ML-r2SCAN+U predicts that Ni8FeZr3Te4O24 (C2/m) has an electron effective mass of 1.75 electron masses.

ML-r2SCAN+rVV10 gives Sc2Nb2BiSbPd6 (Amm2) a shear modulus of 42.0 GPa.

ML-DFT-r2SCAN gives LaPt2SnP (Pm) a shear modulus of 41.1 GPa.

ML-DFT-r2SCAN gives Tl in Pt at 600 K a free energy of segregation to grain boundaries of -0.45 eV.